Machine-learning estimates, not calculations

Task: estimate the surrogate HSE06 result for the nearest-neighbour pair of the Ba-on-Al substitution and substitutional F on the O site in α-Al2O3.
Answer: binding energy (positive if they attract) (Ba_Al(+1) + F_O(+1) → Ba_Al–F_O(+2)) 0.56 eV

Task: estimate the estimated HSE06 result for the Cu_i defect and O at a site normally held by N side by side in wurtzite GaN.
Answer: binding energy (positive if they attract) (O_N(+1) + Cu_i(+1) → O_N–Cu_i(+2)) -0.47 eV

Q: What does ML-HSE06 give for La substituting for Zr paired with a vacant Zr site in monoclinic ZrO2 (P21/c)?
A: The binding energy with pair and constituents neutral is 1.32 eV.

Task: estimate the surrogate HSE06 hybrid DFT result for a complex of an interstitial vanadium atom and Y at the Ti position in tetragonal strontium titanate.
Answer: binding energy of the complex (> 0 is attractive) for Y_Ti′ + vanadium_i••• → (Y_Ti-vanadium_i)•• 0.18 eV

Q: What does estimated HSE06 give for Ag on In's site next to Lu on Ga's site in InGaZnO4 (P2/m) (an ordered alloy)?
A: The neutral-state association energy is 0.2 eV.

Q: What does estimated HSE06 give for Sr on Si's site next to a vacancy of O in α-quartz SiO2?
A: The binding energy (positive if they attract) (between neutral defects) is 5.84 eV.

Q: What does ML-HSE06 give for a single Y atom replacing Sn and the N-on-O substitution on neighbouring sites in rutile SnO2 (P42/mnm)?
A: The association energy for N_O(+2) + Y_Sn(-1) → N_O–Y_Sn(+1) is 1.39 eV.

Task: estimate the ML-estimated HSE06 result for the N vacancy next to a Si vacancy in beta-Si3N4.
Answer: stabilization energy of the pair in v_N(+1) + v_Si(-1) → v_N–v_Si(0) 3.63 eV

Task: estimate the ML-HSE06 result for In on Ga's site next to interstitial F in zinc-blende GaAs (F-43m).
Answer: E_B (neutral) 0.01 eV

Task: estimate the surrogate HSE06 result for Zn substituting for Hf paired with interstitial Na at nearest-neighbour distance in Hf0.5Zr0.5O2 in hafnia's polar orthorhombic form, with Hf and Zr in alternate (001) planes.
Answer: complex binding energy, Zn_Hf(-2) + Na_i(-1) → Zn_Hf–Na_i(-3) 1.13 eV

Task: estimate the ML-estimated HSE06 result for Al on C's site next to vanadium (V, which isn't a vacancy) on Si's site in 4H-SiC (P63mc).
Answer: E_bind (isolated defects minus complex) for Al_{C}^0 + vanadium_{Si}^0 -> (Al_{C}-vanadium_{Si})^0 1.46 eV

Q: What does estimated HSE06 give for the Hf_Sc-Si_Sc complex in bixbyite Sc2O3?
A: The binding energy (positive if they attract) (Hf_Sc(+1) + Si_Sc(+1) → Hf_Sc–Si_Sc(+2)) is 0.02 eV.

Task: estimate the ML-HSE06 result for a Na interstitial beside interstitial Na in ZnTe (F-43m).
Answer: binding energy with the Fermi level at the valence band's top -0.27 eV

Task: estimate the estimated HSE06 result for Be at a site normally held by Zn and a single O vacancy on neighbouring sites in wurtzite ZnO.
Answer: E_B (neutral) -0.2 eV

Q: What does ML-predicted HSE give for a substitutional B impurity adjacent to the vanadium interstitial in Ge?
A: The complex binding energy (positive = bound) for Fermi energy at the valence band edge is 0.67 eV.

Q: What does ML-estimated HSE06 give for substitutional Mn on the Hf site next to B substituting for Hf in monoclinic HfO2 (P21/c)?
A: The pair binding energy at total charge -4 is 0.15 eV.

Task: estimate the estimated HSE06 result for the B_Ca substitutional defect directly beside substitutional Mo on the Ca site in fluorite CaF2.
Answer: binding energy of the complex formed via B_Ca(+1) + Mo_Ca(+1) → B_Ca–Mo_Ca(+2) 0.28 eV

Task: estimate the ML-HSE06 result for a lithium atom occupying a zinc site next to an iron interstitial in zinc-blende ZnSe.
Answer: pair binding energy at total charge -1 0.19 eV

Q: What does ML-HSE06 give for Cr on C's site next to Zn on C's site in C (Fd-3m)?
A: The binding energy (positive if they attract) (Cr_C(+1) + Zn_C(-1) → Cr_C–Zn_C(0)) is 4.68 eV.

Task: estimate the estimated HSE06 result for the W-on-Mo substitution immediately neighbouring Be occupying one Mo site in bulk 2H-MoS2.
Answer: defect-pair binding energy for Be_Mo(-3) + W_Mo(0) → Be_Mo–W_Mo(-3) -0.12 eV

Task: estimate the ML-HSE06 result for Ga at a site normally held by Ge and the H interstitial on neighbouring sites in SiGe, ordered as zinc blende (the real alloy is random).
Answer: binding energy for Ga_Ge(-1) + H_i(+1) → Ga_Ge–H_i(0) 0.77 eV

Q: What does ML-HSE06 give for the first-neighbour pair formed by an interstitial Ni atom and an extra H atom between lattice sites in diamond cubic Si (Fd-3m)?
A: The binding energy (positive if they attract) (between neutral defects) is 0.45 eV.

Task: estimate the estimated HSE06 result for the O interstitial directly beside O substituting for Te in zinc-blende CdTe (F-43m).
Answer: neutral complex dissociation energy 0.55 eV

Task: estimate the estimated HSE06 result for the nearest-neighbour pair of Mg on the Si sublattice and a single Nb atom replacing Zr in zircon, ZrSiO4.
Answer: binding energy (positive if they attract) (Mg_Si(+1) + Nb_Zr(+1) → Mg_Si–Nb_Zr(+2)) 0.25 eV